crystal  theory  remark  result
cubic CsF (100)/orthorhombic InOF (101) heterojunction, fit 2  ML-r2SCAN+rVV10 with HSE06 band edges  -  valence band offset ΔE_v (positive if lower in InOF) -0.4 eV
Fm-3m RaF2(111) on P-4m2 CdZnTe2(112) [zincblende (110)]  ML-r2SCAN+rVV10 with HSE06 band edges  -  valence band offset ΔE_v (positive if lower in CdZnTe2) -4.4 eV
monoclinic Sr2B2O5 (100)/rhombohedral RbHoO2 (10-14) heterojunction  ML-r2SCAN+rVV10 with HSE06 band edges  4f levels left out  valence band offset ΔE_v (positive if lower in RbHoO2) -0.9 eV
Cmc21 Ge2ON2(100) on I41/a CaMoO4(001)  ML-r2SCAN+rVV10 with HSE06 band edges  -  valence band offset ΔE_v (positive if lower in CaMoO4) 0.8 eV